Machine-learning estimates, not calculations

formula, theory, remark, work of separation [J/m²]
La(001) on HfO2(101) (tetragonal zirconia structure), ML-predicted r2SCAN+rVV10, this method failed a lab check: a work of adhesion's change between two substrates, 1.4
P63/mmc erbium(0001)/P42/nmc zirconia(100), ML-predicted r2SCAN+rVV10, this method failed a lab check: work of separation, 2.08
Pm-3m Sr3BiN(110)/Pbca hafnium oxide (010), ML-predicted r2SCAN+rVV10, -, 1.1
Rh(111) on ZnGa2O4(001) (spinel structure), ML-predicted r2SCAN+rVV10, this method failed a lab check: a work of adhesion's change between two substrates, 1.43
aluminum fluoride (10−10) (rhombohedral trifluoride structure) with a thallium(0001) overlayer, ML-predicted r2SCAN+rVV10, this method failed a lab check: a work of adhesion's change between two substrates, 0.26
Pnma molybdenum digermanide (001)/Pm-3n V3Sn(111), ML-predicted r2SCAN+rVV10, -, 4.26
P42/mnm molybdenum dioxide (001)/R-3m SrNiF6(10-10), ML-predicted r2SCAN+rVV10, this method failed a lab check: work of separation, 2.22
Pm-3m Ca3BiN(100)/Pnma distrontium silicide (100), ML-predicted r2SCAN+rVV10, -, 1.45
P-4m2 InGaAs2(001) [zincblende (100)]/Pnma strontium hafnate (010), ML-predicted r2SCAN+rVV10, -, 1.39
P21/c lanthanum disilicate (011)/P-4m2 Si3Ge(112) [diamond structure (110)], ML-predicted r2SCAN+rVV10, -, 1.01
Fd-3m PrMg2(111) on R-3m Pt3Te4(0001), ML-predicted r2SCAN+rVV10, -, 1.93
yttrium orthoaluminate (100) (orthorhombic perovskite structure) with an iridium(001) overlayer, ML-predicted r2SCAN+rVV10, this method failed a lab check: a work of adhesion's change between two substrates, 1.57
P63/m Nb3Se4(10-10) on I41md TaP(001), ML-predicted r2SCAN+rVV10, -, 2.87
P63/m Nb3S4(10-10)/F-43m gallium phosphide (110), ML-predicted r2SCAN+rVV10, this method failed a lab check: work of separation, 1.27
Fm-3m palladium(100)/P-3m1 neodymium oxysulfide (0001), ML-predicted r2SCAN+rVV10, this method failed a lab check: work of separation, 1.51
Pm-3m ZrRu(100) on Pm-3m SrTl(110), ML-predicted r2SCAN+rVV10, -, 2.69